Estimates for ideal, clean interfaces

{"compound": "P63/mmc Zr (10-11)/Fddd Ag2SO4 (001) stack", "method": "surrogate r2SCAN+rVV10", "remark": "this method failed a lab check: work of separation", "work of separation per unit area [J m⁻²]": 3.68}